Estimated by a model fitted to DFT

CaF2 [Fm-3m], Re on Ca's site next to interstitial H by surrogate HSE06 (remark: shallow levels aren't counted) => (0/−1) thermodynamic transition level above the valence band edge 7.52 eV
polar orthorhombic HfO2 [Pca21], Zr_{Hf}-Sn_{Hf} complex by surrogate HSE06 (remark: shallow levels aren't counted) => (0/−2) thermodynamic transition level above the valence band edge 4.64 eV
monoclinic ZrO2 [P21/c], Ga on Zr's site next to Zn on Zr's site by estimated HSE06 (remark: shallow levels aren't counted) => (+1/0) thermodynamic transition level above the valence band edge 0.53 eV
AlN, Sn_{Al}-Cd_{Al} complex by ML-predicted HSE06 (remark: shallow levels aren't counted) => (0/−2) thermodynamic transition level above the valence band edge 4.93 eV
InP, Mn_{i}-K_{In} complex by estimated HSE06 (remark: shallow levels aren't counted) => (0/−1) thermodynamic transition level above the valence band edge 1.16 eV
cubic diamond (C), Cu_{i}-Be_{C} complex by surrogate HSE06 (remark: shallow levels aren't counted) => (+1/0) thermodynamic transition level above the valence band edge 0.56 eV
rutile SnO2 [P42/mnm], In_{Sn}-In_{Sn} complex by ML-HSE06 (remark: shallow levels aren't counted) => (0/−1) thermodynamic transition level above the valence band edge 0.92 eV
GaSb, Ga_{Sb}-Cl_{Sb} complex by ML-estimated HSE06 (remark: shallow levels aren't counted) => (0/−1) thermodynamic transition level above the valence band edge 0.74 eV
4H-SiC [P63mc], C_{i}-Ge_{C} complex by ML-predicted HSE06 (remark: shallow levels aren't counted) => (+1/0) thermodynamic transition level above the valence band edge 1.75 eV
2H-WS2 [P63/mmc], Ti on W's site next to a vacancy of S by ML-HSE06 (remark: shallow levels aren't counted) => (−1/−2) thermodynamic transition level above the valence band edge 0.74 eV
HfZrO4 [Pc], N_{O}-Ca_{Hf} complex, ordered alloy by estimated HSE06 (remark: shallow levels aren't counted) => (+2/+1) thermodynamic transition level above the valence band edge 1.69 eV
ZnTe, V_{Te}-C_{Te} complex by estimated HSE06 (remark: shallow levels aren't counted) => (0/−2) thermodynamic transition level above the valence band edge 1.54 eV